Machine-learning estimates, not calculations

| compound | functional | work of separation [J/m²] |
|---|---|---|
| rhombohedral ZnPdF₆ (0001)/rhombohedral calcium hexafluoroplatinate (01-12) | surrogate r2SCAN+rVV10 | 0.32 |